# Output of a DFT surrogate for materials that may not exist (not calculations)

Task: estimate the ML-HSE result for CoHg₂H₈C₂N₂O₄ in Fdd2.
Answer: high-frequency dielectric constant 3.10

Q: What does ML-r²SCAN give for LaHf₂F₁₁ in Ibam?
A: The high-frequency dielectric constant is 2.27.